Surrogate-model predictions

{"formula": "4H-SiC", "case": "extra Fe atom between lattice sites as a nearest neighbour of a single Pt atom replacing Si", "xc": "ML-HSE06", "pair binding energy at total charge 0 [eV]": 1.57}
{"formula": "monoclinic HfO2", "case": "extra H atom between lattice sites and one Sn atom in place of a host Hf atom on neighbouring sites", "xc": "ML-HSE06", "remark": "shallow levels aren't counted", "thermodynamic -1/-3 level above the valence band [eV]": 4.81}